Neural-network predictions for materials that may not exist (not calculations).

At the ML-r²SCAN level, Sn₄ZrO₃ (space group R3̄m, rhombohedral) shows an E-modulus of 78 GPa. According to ML-r²SCAN, SnIn₇Mg₄ (space group P1̄, triclinic) has an E-modulus of 31.3 GPa. According to ML-r²SCAN, Rh₄ZrCr₂P₃ (space group P4̄m2, tetragonal) has an E-modulus of 207 GPa. According to ML-r²SCAN, CdNaSF (space group Pnma, orthorhombic) has an E-modulus of 49.0 GPa. According to ML-r²SCAN, In₃Gd₅ (space group I4/mcm, tetragonal) has an E-modulus of 55 GPa. At the ML-r2SCAN+rVV10 level, Zn2SbAs (space group Pca21) shows an E-modulus of 90 GPa. At the ML-GGA-PBEsol level, BiHfMg (space group P4/nmm, tetragonal) shows an E-modulus of 93 GPa. According to ML-r²SCAN, W₇HfCa₂₃PoO₄₈ (space group P1̄, triclinic) has an E-modulus of 170 GPa.